Surrogate-model predictions

tetragonal Cu2ZnSiTe4(001) covered by cubic TaN(100); ML-estimated r²SCAN+rVV10 (remark: this method failed a lab check: work of separation); ideal work of separation: 1.06 J/m2
cubic LiBr(100) covered by cubic HfRu(110); ML-estimated r²SCAN+rVV10 (remark: this method failed a lab check: work of separation); ideal work of separation: 0.55 J/m2
tetragonal Nb5Te4(110) covered by cubic LuMg(110); ML-estimated r²SCAN+rVV10; ideal work of separation: 1.61 J/m2
ilmenite-type CaSnO3(0001) covered by monoclinic BiVO4(11-1); ML-estimated r²SCAN+rVV10; ideal work of separation: 0.83 J/m2
I4/mcm Zr2Si(001) on P-6m2 WC(10-10); ML-estimated r²SCAN+rVV10; ideal work of separation: 5.14 J/m2
cubic Mo3Ge(100) covered by fcc Rh(100); ML-estimated r²SCAN+rVV10; ideal work of separation: 5.51 J/m2
orthorhombic NbB(001) covered by tetragonal Hf2Si(101); ML-estimated r²SCAN+rVV10; ideal work of separation: 4.51 J/m2
I4/mmm Mn3Ga(001) on Cm AlGa3N4(010) [wurtzite (11-20)]; ML-estimated r²SCAN+rVV10 (remark: this method failed a lab check: work of separation); ideal work of separation: 2.56 J/m2
tetragonal Zr3Te(110) covered by cubic HfRu(100); ML-estimated r²SCAN+rVV10; ideal work of separation: 5.19 J/m2
P6422 TaSi2(10-11) on I4/mcm Ta5Si3(110); ML-estimated r²SCAN+rVV10; ideal work of separation: 4.4 J/m2
hexagonal SrAgP(10-14) covered by orthorhombic Cu2GeTe3(010); ML-estimated r²SCAN+rVV10 (remark: this method failed a lab check: work of separation); ideal work of separation: 1.25 J/m2
cubic CdSe(110) covered by fcc Ag(110); ML-estimated r²SCAN+rVV10 (remark: this method failed a lab check: work of separation); ideal work of separation: 0.9 J/m2
cubic LaSn3(100) covered by tetragonal Co2B(110); ML-estimated r²SCAN+rVV10; ideal work of separation: 3.74 J/m2
R-3c AlF3(0001) on P63/mmc BaNiO3(10-10); ML-estimated r²SCAN+rVV10; ideal work of separation: 0.43 J/m2
trigonal AlPO4(10-10) covered by orthorhombic PbO(100); ML-estimated r²SCAN+rVV10; ideal work of separation: 0.4 J/m2
Fe(110) on a TiN(110) substrate; ML-estimated r²SCAN+rVV10 (remark: this method has passed no lab check, and failed one on pairs that react); ideal work of separation: 3.59 J/m2
Ir(111) on a NiGe(111) substrate; ML-estimated r²SCAN+rVV10 (remark: this method has passed no lab check, and failed one on pairs that react); ideal work of separation: 3.72 J/m2
columbite CaNb2O6(100) covered by CsCl-type ThTe(110); ML-estimated r²SCAN+rVV10 (remark: this method failed a lab check: work of separation); ideal work of separation: 1.36 J/m2
monoclinic ZnSiO3(010) covered by fcc Au(110); ML-estimated r²SCAN+rVV10 (remark: this method failed a lab check: work of separation); ideal work of separation: 0.77 J/m2
cubic Rb2TeCl6(100) covered by trigonal CaSb2O6(10-12); ML-estimated r²SCAN+rVV10; ideal work of separation: 0.34 J/m2
Fd-3m MgCu2(100) on F-43m ZnS(110); ML-estimated r²SCAN+rVV10 (remark: this method failed a lab check: work of separation); ideal work of separation: 1.14 J/m2
tetragonal SnO2(100) covered by cubic FeNi3(100); ML-estimated r²SCAN+rVV10 (remark: this method failed a lab check: work of separation); ideal work of separation: 2.61 J/m2
I41/amd Mo2N(101) on I4/mcm CuAl2(101); ML-estimated r²SCAN+rVV10; ideal work of separation: 4.62 J/m2
Fm-3m ScSe(100) on P42/nmc HfO2(100); ML-estimated r²SCAN+rVV10 (remark: this method failed a lab check: work of separation); ideal work of separation: 1.07 J/m2
Tl(0001) on a rutile-structured TiO2(101) substrate; ML-estimated r²SCAN+rVV10 (remark: this method failed a lab check: a work of adhesion's change between two substrates); ideal work of separation: 0.56 J/m2
I4/mcm Ta2Ni(110) on Pbca PdSe2(001); ML-estimated r²SCAN+rVV10 (remark: this method failed a lab check: work of separation); ideal work of separation: 3.27 J/m2
Fm-3m Pt(110) on Pnma PtSi(101); ML-estimated r²SCAN+rVV10; ideal work of separation: 4.11 J/m2
tetragonal K2PtCl4(001) covered by hexagonal YB2(10-11); ML-estimated r²SCAN+rVV10 (remark: this method failed a lab check: work of separation); ideal work of separation: 2 J/m2
Pmc21 ScAlN2(010) [wurtzite (10-10)] on Pnna BiNbO4(010); ML-estimated r²SCAN+rVV10; ideal work of separation: 1.73 J/m2
I41/a CaZnF4(001) on Pnma NaMgF3(010); ML-estimated r²SCAN+rVV10; ideal work of separation: 1.31 J/m2
hexagonal TiB2(0001) covered by tetragonal ZrH2(101); ML-estimated r²SCAN+rVV10; ideal work of separation: 3.68 J/m2
monoclinic Te2O5(001) covered by hexagonal LaZn5(0001); ML-estimated r²SCAN+rVV10 (remark: this method failed a lab check: work of separation); ideal work of separation: 1.36 J/m2